crystal & method & remark & modulus of elasticity [GPa] \\
\hline
amorphous Ca81Ga11Al8 oxide & ML-r2SCAN+rVV10 & a learned potential made the glass & 75 \\
W–Mo–Fe glass (50 at.% W, 26 at.% Mo and 24 at.% Fe) & ML-DFT-r2SCAN & a learned potential made the glass; the modulus is about 15% above a fully relaxed glass's & 191 \\
amorphous Ge–As–Te (31 at.% Ge, 16 at.% As and 53 at.% Te) & ML-r2SCAN+rVV10 & a learned potential made the glass & 23 \\
amorphous Ni82Zn11Cr7 & ML-DFT-r2SCAN & a learned potential made the glass; the modulus is about 15% above a fully relaxed glass's & 123 \\
amorphous Ag–Te–Se (30 at.% Ag, 58 at.% Te and 12 at.% Se) & ML-r2SCAN+rVV10 & a learned potential made the glass & 31 \\
Ni–Zr–Si glass (53 at.% Ni, 37 at.% Zr and 10 at.% Si) & ML-DFT-r2SCAN & a learned potential made the glass; the modulus is about 15% above a fully relaxed glass's & 112 \\
amorphous Si–O (92 at.% Si and 8 at.% O, ρ = 2.470 g/cm³) & ML-r2SCAN+rVV10 & a learned potential made the glass & 121 \\
amorphous MgTaOx (Mg:Ta = 83:17) & ML-r2SCAN+rVV10 & a learned potential made the glass & 125 \\
amorphous AlNbOx (Al:Nb = 85:15) & ML-r2SCAN+rVV10 & a learned potential made the glass & 151 \\
amorphous Si-Hf-Mg-O-N (cation ratio Si:Hf:Mg = 69:16:15, N/(N+O) = 0.06) & ML-r2SCAN+rVV10 & a learned potential made the glass & 89 \\
Mo–Fe–Zr–W glass (79 at.% Mo, 11 at.% Fe, 6 at.% Zr and 4 at.% W) & ML-DFT-r2SCAN & a learned potential made the glass; the modulus is about 15% above a fully relaxed glass's & 151 \\
amorphous Si₀.₅₄Y₀.₂₇B₀.₁₉Ox & ML-r2SCAN+rVV10 & a learned potential made the glass & 71 \\